Approximate values from a learned model (not first-principles results)

## La3FeMnS7 (space group P63)
ML-r²SCAN shifted to the HSE06 gap results
refractive index at 589 nm: 2.82

## Co3OF5 (space group Pmn21)
ML-r²SCAN+U shifted to the HSE06 gap results
refractive index at 589 nm: 1.90

## YCoF7 (space group P21/c)
ML-r²SCAN+U shifted to the HSE06 gap results
refractive index at 589 nm: 1.78

## potassium hexabromohafnate (K2HfBr6) (space group P21/c)
ML-r²SCAN+rVV10 shifted to the HSE06 gap results
refractive index at 589 nm: 1.92

## Fr2S2 (space group Immm)
ML-r²SCAN+rVV10 shifted to the HSE06 gap results
refractive index at 589 nm: 1.90

## CaPtSe3 (space group P21/m)
ML-r²SCAN+rVV10 shifted to the HSE06 gap results
refractive index at 589 nm: 4.18

## P5H9C5NO4 (space group C2)
ML-r²SCAN+rVV10 shifted to the HSE06 gap results
refractive index at 589 nm: 1.83

## Cs3ScSe3 (space group C2/m)
ML-r²SCAN+rVV10 shifted to the HSE06 gap results
refractive index at 589 nm: 2.06

## YCdInS4 (space group Imma)
ML-r²SCAN shifted to the HSE06 gap results
refractive index at 589 nm: 2.63

## Tl2PbOsO6 (space group R-3)
ML-r²SCAN shifted to the HSE06 gap results
refractive index at 589 nm: 2.51

## MgSnTeO6 (space group C2/c)
ML-r²SCAN shifted to the HSE06 gap results
refractive index at 589 nm: 1.89

## Li2Te5Mo3S2 (space group P4122)
ML-r²SCAN+rVV10 shifted to the HSE06 gap results
refractive index at 589 nm: 4.32

## (C6H4O2)(C6Cl2F4) (space group P-1)
ML-r²SCAN+rVV10 shifted to the HSE06 gap results
refractive index at 589 nm: 1.91

## CsCeAgSe3 (space group Cmcm)
ML-r²SCAN+rVV10 shifted to the HSE06 gap results
refractive index at 589 nm: 3.30

## Ag2BiScS4 (space group P2/m)
ML-r²SCAN shifted to the HSE06 gap+SOC results
refractive index at 589 nm: 4.34

## Pr2B4O9 (space group P-1)
ML-r²SCAN shifted to the HSE06 gap results
refractive index at 589 nm: 1.81

## EuGe(CO3)2 (space group R-3)
ML-r²SCAN+U shifted to the HSE06 gap results
refractive index at 589 nm: 1.88

## Rb2La3Y3Te3O24 (space group P2/c)
ML-r²SCAN+U shifted to the HSE06 gap results
refractive index at 589 nm: 1.87

## Ra3Co2H12 (space group P-3m1)
ML-r²SCAN shifted to the HSE06 gap+SOC results
refractive index at 589 nm: 1.98

## Ca2SmNbO6 (space group C2/m)
ML-r²SCAN shifted to the HSE06 gap results
refractive index at 589 nm: 2.07

## HfBeAlCu4RhSe8 (space group Imma)
ML-r²SCAN+rVV10 shifted to the HSE06 gap results
refractive index at 589 nm: 3.46

## Ag3NbTe4 (space group P-43m)
ML-r²SCAN+rVV10 shifted to the HSE06 gap results
refractive index at 589 nm: 3.62

## Mg3RhH7 (space group P63/mmc)
ML-r²SCAN shifted to the HSE06 gap results
refractive index at 589 nm: 2.40

## K3Ca2PuO6 (space group C2/m)
ML-r²SCAN shifted to the HSE06 gap results
refractive index at 589 nm: 1.85